Learned estimates of DFT results (not calculations):

- (010)-oriented MnSb₂Se₄ surface in Cmc2₁: ML-r²SCAN+rVV10 surface energy 0.25 J/m²
- (110)-oriented Co₆Cu₂O surface in P2₁/c: ML-r²SCAN+rVV10 surface energy 2.12 J/m²